Machine-learning estimates, not calculations

{"compound": "alpha-quartz silica", "system": "complex formed by Cr at an interstitial site and a F-for-O substitution", "method": "ML-predicted HSE06", "complex binding energy ((F_O-Cr_i)^{-1} formed from F_O^{-1} + Cr_i^{0}, energy released on pairing) [eV]": 0.97}
{"compound": "monoclinic zirconia", "system": "complex formed by an O vacancy defect and an Ag-for-Zr substitution", "method": "ML-estimated HSE06", "complex binding energy ((Ag_Zr-Vac_O)^{-1} formed from Ag_Zr^{-3} + Vac_O^{+2}, energy released on pairing) [eV]": 2.32}
{"compound": "gallium nitride", "system": "complex formed by an In-for-Ga substitution and a Cu-for-Ga substitution", "method": "surrogate HSE06", "complex binding energy (neutral pair from neutral constituents, energy released on pairing) [eV]": 0.04}
{"compound": "CuAu-I ordered In0.5Ga0.5As", "system": "complex formed by a Sc-for-Ga substitution and a N-for-As substitution, chemically ordered alloy", "method": "ML-HSE06", "complex binding energy ((N_As-Sc_Ga)^{0} formed from N_As^{0} + Sc_Ga^{0}, energy released on pairing) [eV]": 0.52}